Task: estimate the ML-HSE06 hybrid DFT result for amorphous (SiO2)0.663(La2O3)0.143(MgO)0.194 (remark: a learned potential made the glass).
Answer: predicted gap with tail states 5.7 eV

Q: What does ML-r²SCAN+D3 give for amorphous As20Sb22Te30Se28 (at.%) (remark: a learned potential made the glass)?
A: The predicted gap without tail states is 1.2 eV.

Q: What does ML-HSE06 hybrid DFT give for amorphous Si58Al42 oxynitride with 17% N (remark: a learned potential made the glass)?
A: The predicted gap with tail states is 4.8 eV.

Q: What does ML-HSE06 hybrid DFT give for amorphous Ge8As35Sb4Se53 (at.%) (remark: a learned potential made the glass)?
A: The predicted gap without tail states is 2.1 eV.